| compound | space group | case | functional | remark | result |
|---|---|---|---|---|---|
| AlIrGe (001) surface | No. 99 | - | ML-r2SCAN | - | ΔE_ads(CO) at the r²SCAN level -0.68 eV |
| amorphous Y51Si34Mg15 oxide | - | - | ML-HSE06 | a learned potential made the glass | estimated band gap E_g including band-tail states 5.45 eV |
| PdNiF6 | No. 148 | fluorine diffusion via vacancies, ion charge: -1, path: the easiest | ML-HSE06 on a learned potential's paths | - | migration energy 1.04 eV |
| ordered Sn0.5Ge0.5O2 | No. 65 | chlorine-for-oxygen substitution (Cl_{O}), in the growth limit that most favours this defect | ML-r²SCAN with HSE06 band edges | further charges may be stable | formation energy for E_F in the middle of the band gap 1.63 eV |